Surrogate-model predictions

compound & space group & system & method & complex binding energy (Li_Hf^{3-} + Mo_Hf^{2+} -> (Li_Hf–Mo_Hf)^{1-}, energy released on pairing) [eV] \\
\hline
HfO2 & Pca21 & Li on Hf's site next to Mo on Hf's site & ML-hybrid DFT (HSE06) & 1.5 \\